# Output of a DFT surrogate (not simulated directly)

Crystal & Method & Interface energy per unit area [J m-2] \\
\hline
Sr$_{5}$Si$_{3}$ on a Ga$_{2}$AsP (001) substrate & ML-r2SCAN & -0.81 \\
MgY on a β-Ga$_{2}$O$_{3}$ (001) substrate & ML-r2SCAN & -5.69 \\
α-FeSi$_{2}$ on a β-Ga$_{2}$O$_{3}$ ($\bar{2}$01) substrate & ML-r2SCAN & -1.13 \\
W$_{5}$Si$_{3}$ on a GaN (0001) substrate & ML-r2SCAN & 1.95 \\
ScB$_{2}$ on a Ge (110) substrate & ML-r2SCAN & 1.06 \\
CoIn2 on diamond(111) & ML-r2SCAN & 3.58 \\
Ca$_{5}$Si$_{3}$ on a Ge (100) substrate & ML-r2SCAN & -0.25 \\
VN on InP(001) & ML-r2SCAN & 0.82 \\
Ir$_{2}$Si on a ZnS (110) substrate & ML-r2SCAN & 1.36 \\
ErSb on AlSb(001) & ML-r2SCAN & 0.68 \\
Nb$_{3}$Ir on an AlN (000$\bar{1}$) substrate & ML-r2SCAN & 2.50 \\
ScPd$_{2}$Ga on a β-Ga$_{2}$O$_{3}$ (100) substrate & ML-r2SCAN & -1.73 \\